| Crystal | Space group | Case | Functional | Remark | Result |
|---|---|---|---|---|---|
| Ti2Ni2GaBi | P-1 | - | ML-r2SCAN+rVV10 | - | isotopically pure average lattice thermal conductivity at 300 K (r2SCAN, BTE) 7.2 W/m-K |
| monoclinic Pd3CuAl4 | C2/m | - | ML-r2SCAN | - | B0 158 GPa |
| tetragonal Na2Ta2O5 | P4_2/mmc | - | ML-HSE06 | - | estimated Eg 0.00 eV |
| monolayer PtS2 supported on Al (110) | - | - | ML-r2SCAN+rVV10 with HSE06 band edges | this method failed a lab check | φBn 0.97 eV |
| cubic WTa2O7 | Pa-3 | - | ML-HSE06 | - | estimated Eg 0.43 eV |
| Zr2RhZn16 | R3m | - | ML-r2SCAN | - | plasma frequency 3.18 eV |
| FeHf | P4/mmm | (101) surface | ML-r2SCAN | - | work function 4.22 eV |
| FrInVBr6 | P312 | - | ML-r2SCAN+U+rVV10 | - | estimated Eg 1.78 eV |